We used a machine-learned model to estimate what the named method would give for every value below; these are not calculations or measurements. Some random noise has been added.

For reference, the ML-estimated HSE06 pair binding energy (neutral charge states, negative if unbound) for the Pd-on-Ge substitution immediately neighbouring Bi on the Si sublattice in SiGe is about 1.43 eV.
The ML-estimated HSE06 pair binding strength (energy by which the neutral pair lies below its separate neutral constituents) for a single Sc atom replacing Si adjacent to one Te atom in place of a host Si atom in silicon is 2.74 eV.
The predicted total vacancy-dopant binding energy for a monovacancy with one Mg and one As substituted in its first shell in silicon (remark: all defects neutral), using ML-estimated HSE06, is about 4.8 eV.
System: W substituting for Si as a nearest neighbour of substitutional Hf on the Si site in SiGe, ordered as zinc blende (the real alloy is random); functional: ML-estimated HSE06; binding energy (neutral pair relative to its separate neutral parts, positive if bound): 0.7 eV.
With exchange and correlation described by ML-estimated HSE06, the binding energy (neutral pair relative to its separate neutral parts, positive if bound) for the first-neighbour pair formed by Li at a site normally held by Ge and P on the Ge sublattice in SiGe is about 0.9 eV.
For reference, the ML-estimated HSE06 defect binding energy (pair and separate parts all uncharged, positive means bound) for the Pt_i defect and the Mn interstitial in adjacent positions in the SiGe lattice is 1.1 eV.
For the SeSn2V complex in germanium (remark: all defects neutral), the overall binding energy expected from ML-estimated HSE06 is 3.84 eV.
The ML-estimated HSE06 number for the binding energy of Ca substituting for Si and Mg substituting for Ge side by side in SiGe, ordered as zinc blende (the real alloy is random) (remark: all defects neutral) is 2.9 eV.
The ML-estimated HSE06 functional places the total binding energy (fully separated minus clustered, neutral charge states throughout) for the vacancy-dopant cluster PSV in germanium at 3.55 eV.
This section concerns an extra Cl atom between lattice sites attached to the vacancy-dopant cluster Se4V in silicon, whose trapping energy (energy released when the neutral cluster binds one more neutral interstitial) in ML-estimated HSE06 is 1.33 eV.
Result for a defect pair in SiGe, ordered as zinc blende (the real alloy is random) with interstitial vanadium next to a single Mn interstitial, ML-estimated HSE06 level, binding energy (neutral pair relative to its separate neutral parts, positive if bound): about 1.43 eV.
In this work, the cluster binding energy (isolated neutral vacancy and dopants minus the neutral cluster) for the dopant-decorated vacancy AlN2V in germanium at the ML-estimated HSE06 level is 3.3 eV.
For a vacant site bordered by three Mg and one Be in substitutional positions in silicon (remark: all defects neutral), we find the ML-estimated HSE06 cumulative binding energy to be about 5.9 eV.
